According to an ML model of the study of adsorption in HSE06 (starting from r²SCAN's structures), perovskite yttrium orthochromite (1 2 1) has an adsorption energy of CO by HSE06 of -0.9 eV.